# Machine-learning estimates for possibly hypothetical materials (not first-principles results)

Calculations on C8H8Cl2O4 (P-1) with ML-r2SCAN+rVV10 shifted to the HSE06 gap yield a linear absorption coefficient (direct transitions, 589 nm) of 0.0 per μm.
Calculations on FrLa2(IO6)(O2) (P2/m, no. 10) with ML-r2SCAN yield a predicted smallest same-k valence-to-conduction gap with SOC of 2.60 eV.